Properties predicted by machine learning for real and hypothetical materials

We ran ML-r2SCAN on amorphous Si84Zn16 (remark: a learned potential made the glass) and found that its energy of formation is 0.24 eV per atom.
When BiTi amorphous alloy (atomic ratio Bi:Ti = 79:21) is calculated with ML-r²SCAN+rVV10 (remark: a learned potential made the glass), the energy of formation is 0.02 eV per atom.